Machine-learning estimates for materials that may not exist (not first-principles results).

[ML-r2SCAN] Be3Ga2N4 [C2/c, #15]: ionic permittivity = 6.8
[ML-r2SCAN] Ge2O8ScTa [I-4m2, #119]: ionic permittivity = 12.9
[ML-r2SCAN and r2SCAN+rVV10] S4SnTe [C2/m, #12]: ionic permittivity = 39.0
[ML-r2SCAN and r2SCAN+rVV10] Ag2CdSeSiTe3 [Cm, #8]: ionic permittivity = 2.66
[ML-r2SCAN and r2SCAN+rVV10] CdGe4Li2S3Se4Te3 [P-1, #2]: ionic permittivity = 3.06
[ML-r2SCAN] Be3GaN3 [P6_3/m, #176]: ionic permittivity = 6.3
[ML-r2SCAN+U and HSE06] FeGa3O6 [P2_1, #4]: ionic permittivity = 10.3
[ML-r2SCAN and HSE06] CuNb3O8 [Cmcm, #63]: ionic permittivity = 17.0
[ML-r2SCAN] Ba2O8SeU [P2_1/c, #14]: ionic permittivity = 10.0
[ML-r2SCAN and r2SCAN+rVV10] AgC2InSe6 [P-31c, #163]: ionic permittivity = 5.5
[ML-r2SCAN+U and HSE06] GeMn3O8 [P6_3mc, #186]: ionic permittivity = 6.8
[ML-r2SCAN] Cu3P4V [P-43m, #215]: ionic permittivity = 1.26